# Estimates from a network trained on simulations for real and hypothetical materials

When the (10-10) face of hexagonal CaIn9 (space group P6_3mc, #186) is calculated with ML-r²SCAN, the work function is 3.84 eV.